# Learned estimates of DFT results for known or invented materials (not first-principles results)

ML-r2SCAN+rVV10 and r2SCAN predicts that Pb3Se2I2 (space group C2/m) has a strongest infrared line's intensity of 505 km/mol.

ML-r2SCAN+rVV10 and r2SCAN gives TiSrTeP₂F₂₀ (space group P2₁2₁2₁) a strongest infrared line's intensity of 1100 km/mol.

ML-r2SCAN+U and HSE06 gives CrInO₃ (space group Pnnm) a strongest infrared line's intensity of 718 km/mol.

ML-DFT-r2SCAN predicts that beta-sodium bisulfate has a strongest infrared line's intensity of 1537 km/mol.

ML-DFT-r2SCAN gives Li₂UO₄ (lithium uranate) (space group I4/mmm) a strongest infrared line's intensity of 2741 km/mol.

ML-DFT-r2SCAN gives CaC₂S₂N₂ (space group R3c) a strongest infrared line's intensity of 1442 km/mol.

ML-r2SCAN and HSE06 predicts that BaCuSe₂O₆ (space group C2/c) has a strongest infrared line's intensity of 1424 km/mol.

ML-DFT-r2SCAN predicts that CoCdRb₂As₂O₈ (space group Pnma) has a strongest infrared line's intensity of 1072 km/mol.

ML-PBEsol+U gives BiPSe₃ (space group Imm2) a strongest infrared line's intensity of 684 km/mol.

ML-DFT-r2SCAN gives Sr₃IrC₃N₃ (space group P6₃/m) a strongest infrared line's intensity of 7171 km/mol.

ML-r2SCAN+rVV10 and r2SCAN gives CaY3Bi3S10 (space group R-3m) a strongest infrared line's intensity of 2776 km/mol.

ML-DFT-r2SCAN predicts that Zn₂BiSbO₆ (space group R3) has a strongest infrared line's intensity of 2122 km/mol.